Estimates, from a fitted model

Columns: ML-estimated band gap energy [eV]; ML-estimated highest optical phonon frequency [cm-1]; ML-estimated formation enthalpy [eV/atom]; ML-estimated coefficient of thermal conductivity [W/(m K)]
Cl$_2$Co$_2$O$_4$Ba$_3$ | 2.48 570 -2.39 1.77
In$_{0.92}$Al$_{0.08}$P | 1.55 375 -0.37 15.2
RbHf$_{0.14}$W$_{1.86}$O$_6$ | 3.26 1016 -2.33 1.96
Li2HfO3 | 5.85 679 -3.09 3.88
Sr2Zr0.96Ti0.04IrO6 | 0.88 766 -2.75 2.78
monoclinic CsTmSeBr$_2$O$_3$ [P2$_1$/c] | 4.45 830 -2.12 0.80
Sr$_2$HfS$_2$Se$_2$ | 1.64 340 -2.08 1.18
AgO$_3$ | 1.75 922 0.13 5.4
RbBaAsS$_4$ | 2.93 449 -1.22 0.99
Cu$_6$PSe$_5$F | 1.57 448 -0.36 0.74
RbTaB$_2$O$_6$ | 4.49 1344 -2.79 2.96
In$_5$S$_8$Tl | 2.01 346 -0.72 1.04
SrHgGe0.3Si0.7Se4 | 2.48 441 -0.96 0.500
Rb$_{0.1}$Cs$_{0.9}$Br | 6.91 88.9 -2.10 0.68
Ba$_{3.96}$Pb$_{0.04}$SrTa$_4$O$_{15}$ | 4.11 867 -3.30 1.40
NaDyTl$_4$Sb$_2$S$_{13}$ | 1.87 411 -0.57 0.53
KCeGeS$_4$ | 2.57 431 -1.53 1.20
PbSe0.61S0.39 | 0.27 69.0 -0.50 1.33
K$_{10}$Zn$_4$Ge$_2$Sn$_2$S$_{17}$ | 2.91 425 -1.13 0.93
Ba$_2$Mg$_2$Sb$_2$O | 0.91 347 -1.52 1.32
Ca$_{1.5}$Sr$_{0.5}$CdP$_2$ | 1.86 293 -1.05 2.11
BaMg$_5$Sb$_4$ | 0.75 255 -0.68 2.23
Sm$_{0.9}$Sc$_{0.1}$H$_3$ | 2.36 1572 -0.60 3.57
KAuBr$_4$O$_{12}$ | 2.81 878 -0.21 1.29
Rb2Nb0.1Ta0.9CuS4 | 2.77 460 -1.21 1.02
K8SiS6 | 3.12 492 -1.37 1.02
Cs2HgPtS4 | 1.81 384 -0.79 0.77
CsCa0.25W1.75O6 | 3.48 1012 -2.36 1.49
Cs2NaSc0.4Y0.6I6 | 3.35 192 -1.67 0.433
Al$_{0.0442}$Zn$_{1.685}$In$_{2.1658}$S$_5$ | 2.87 416 -0.81 2.72
CdSnSb$_2$ | 0.09 190 -0.05 3.41
BiGeAsSe | 0.37 238 -0.20 0.93